Estimates for ideal, clean interfaces

Fm-3m Mg2Sn(111) on F-43m GaAs(110) was studied in estimated r2SCAN+rVV10, where its W_sep equals 0.68 J/m2.
the hexagonal Mg(0001)/tetragonal Zr₃Te(110) interface was studied in estimated r2SCAN+rVV10, where its W_sep equals 2.44 J/m2.
Pm-3m NbRh3(110) on P63/mmc Ta3AlC2(0001) was studied in estimated r2SCAN+rVV10, where its W_sep equals 5.69 J/m2.
Within estimated r2SCAN+rVV10, the tetragonal Pt₃Ge(211)/hexagonal Ta₂GaC(0001) interface is found to have a W_sep of 5.16 J/m2.
Within estimated r2SCAN+rVV10, the bcc Nb(110)/rock-salt InTe(111) interface is found to have a W_sep of 2.32 J/m2.
Within estimated r2SCAN+rVV10, the cubic Ca(100)/chalcopyrite MgGeP₂(001) interface (remark: this method failed a lab check: work of separation) is found to have a W_sep of 3.3 J/m2.
the cubic Ir(110)/rock-salt KH(110) interface was studied in estimated r2SCAN+rVV10 (remark: this method failed a lab check: work of separation), where its W_sep equals 2.03 J/m2.
the tetragonal MoO₂(101)/L12 ScRh₃(111) interface was studied in estimated r2SCAN+rVV10, where its W_sep equals 3.08 J/m2.